a-Al2O3-SiO2-HfO2-TiO2 (32.5 mol% Al2O3, 17.2 mol% HfO2 and 7.9 mol% TiO2, balance SiO2)
functional: ML-r2SCAN+rVV10
remark: a learned potential made the glass
density: 3.79 g/cm³

orthorhombic AlTa3 in Cmcm, (130) facet
functional: ML-r2SCAN meta-GGA
surface energy: 2.61 J/m2

cubic Mn3CdSe4 in P-43m
functional: ML-r2SCAN meta-GGA
mean linear thermal expansion at 300 K: 4.6 ppm/K

K3Co2PaO6 in C2/m
functional: ML-r2SCAN+U
hole mass: 5.0 m_e

phosphorene monolayer supported on Cu(110)
functional: ML-r2SCAN+rVV10 with HSE06 band edges
remark: this method failed a lab check
electron barrier: 0.44 eV

monoclinic Co4MgO8 in C2
functional: ML-r2SCAN+U
shear modulus: 66 GPa

triclinic HfPdTe2 in P-1
functional: ML-r2SCAN+rVV10
energy of formation: -0.76 eV/atom

Al0.1875Ga0.8125N/Mg0.1875Cd0.125Zn0.6875O on Cd0.25Zn0.75O(10−10)
functional: ML-HSE06 + spin-orbit coupling
remark: this method failed a lab check
electron barrier from the first layer into the second: -0.43 eV

orthorhombic ZrLa2O5 in Pnma, (001) facet, from the bulk band edges
functional: ML-r2SCAN meta-GGA
ionization energy: 5.59 eV

Na3Li2Ca5Tl5F30 in R-3
functional: ML-HSE06+D3
predicted band gap: 5.22 eV

a-TiO2-WO3-HfO2 (22 mol% WO3 and 13 mol% HfO2, balance TiO2)
functional: ML-r2SCAN meta-GGA
remark: a learned potential made the glass
static dielectric constant: 22.3

orthorhombic ThLiRbS3 in Cmcm
functional: ML-r2SCAN+rVV10
remark: without LO-TO splitting
top optical phonon: 419 cm-1

monoclinic Ta6S(100) on monoclinic Ag2SiS3(10-1)
functional: ML-r2SCAN+rVV10 with HSE06 band edges
remark: this method failed a lab check
electron barrier: 1.07 eV

orthorhombic Ba13O12 in Immm
functional: ML-r2SCAN meta-GGA
shear modulus: 34.2 GPa

MoS2 monolayer supported on VS2
functional: ML-r2SCAN+rVV10
unrelaxed work of separation: 0.33 J/m²

SrxCa1−xSnO3 (x = 0.5)/KTaxNb1−xO3 (x = 0.5) (substrate: KTa0.5Nb0.5O3(001))
functional: an ML model of a dielectric-dependent hybrid + spin-orbit coupling
remark: this method failed a lab check
electron barrier from the first layer into the second: -0.80 eV